Estimates from a network trained on simulations.

Compound & Symmetry & System & Method & Remark & Result \\
\hline
Mg$_3$Mn$_6$Co$_2$Mo$_3$O$_{25}$ & P2$_1$2$_1$2 & - & ML-r²SCAN+U & - & FM stabilisation energy against the most favourable competing order -10 meV per magnetic atom \\
CsRb2K(TeO3)2 & P321 & - & ML-r²SCAN and PBEsol+U & - & optical reflectivity at photon energies below E$_g$ 0.065 \\
FrK$_3$Tl$_2$Cl$_6$ & C2/m & - & ML-r²SCAN+rVV10 shifted to the HSE06 gap & - & direct-transition absorption onset at α = 10 × 10⁴ cm⁻¹ 5.4 eV \\
Rh$_2$NiAl & Fm$\bar{3}$m & - & ML-r2SCAN meta-GGA & - & bare conduction-electron plasma energy E$_p$ 4.6 eV \\
Ca$_4$MnS$_5$ & I$\bar{4}$ & - & ML-r2SCAN meta-GGA & - & r2SCAN band gap without spin-orbit coupling 3.0 eV \\
Cs$_2$KSc$_2$H$_{18}$N$_9$ & P1 & - & ML-r²SCAN + SOC & - & spin-splitting energy ΔE (CB) 0 meV \\
Na3Tb3HfMn2O10 & P4322 & - & ML-r²SCAN+U & - & mass-specific isochoric heat capacity at 298 K 0.40 J/g·K \\
Ca$_2$SiO$_4$ & P2$_1$/c & Cl replacing O & ML-HSE06 hybrid DFT & further charges may be stable & (−/0) level's depth below the conduction band minimum 1.1 eV \\
Ba$_2$DyHf$_3$Sb$_3$O$_{11}$ & Pmmm & - & ML-r2SCAN meta-GGA & - & single-crystal elastic constant C66 71 GPa \\
C$_9$H$_7$IMgN$_3$O$_2$ (103) surface & P$\bar{1}$ & from the bulk band edges & ML-HSE06 hybrid DFT & - & E$_{vac}$ − E$_{CBM}$ 3.4 eV \\
Ti$_3$AuC & Cmcm & - & ML-r2SCAN meta-GGA & - & percentage of solar radiation absorbed by an opaque slab 45 % \\
Ge5Tl3 & C2/c & - & ML-r2SCAN meta-GGA & - & Young's modulus of elasticity 38 GPa \\
Na$_3$La$_2$Lu$_5$Sn$_4$O$_{16}$ & Amm2 & - & ML-r2SCAN meta-GGA & - & mean atomic volume 15 Å3/atom \\
La$_3$YAl$_8$Ga$_3$Co$_{12}$ & P3m1 & - & ML-r2SCAN meta-GGA & - & reflectance at a wavelength of 450 nm 48 % \\
Li2Mo3F20 & P-3 & - & ML-r²SCAN+U+rVV10 & - & bandwidth of spin-wave excitations 1.4 meV \\
Sc$_3$Ag$_2$Sn & Cmmm & - & ML-r2SCAN meta-GGA & - & net spin moment 0.01 μB/atom \\
tetragonal Nb$_5$Se$_4$(110)/tetragonal CdSnAs$_2$(110) stack, coincidence cell 3 & - & - & ML-r²SCAN+rVV10 with HSE06 band edges & this method failed a lab check & Schottky barrier height for holes 0.5 eV \\
BaYLiS$_3$ & Cmcm & at 300 K & ML-r2SCAN meta-GGA & - & median relaxation time of heat-carrying phonons 9 ps \\
InTeCl & P6$_3$mc & at 300 K & ML-r²SCAN+rVV10 & - & lattice thermal diffusivity (D$_{lat}$) 1.4 mm²/s \\
Ni(111) on Si-ended RuSi(111) (caesium chloride structure) & - & - & ML-r²SCAN+rVV10 & this method failed a lab check & wetting angle 61 deg \\
AgMg$_2$InS$_4$ & I$\bar{4}$2m & at 300 K & ML-r2SCAN meta-GGA & - & percentage contribution of tunneling to thermal conductivity 4 \\
NbSn & Pnma & - & ML-r2SCAN meta-GGA & - & bare conduction-electron plasma energy E$_p$ 2.8 eV \\
Ra2PO2N2H & Cmc21 & - & ML-r²SCAN+rVV10 & - & cohesive energy of the solid 4.9 eV per atom \\
WO(P$_2$O$_7$) & C2/m & - & ML-r²SCAN+rVV10 & - & vibrational free energy at 600 K 4 meV atom⁻¹ \\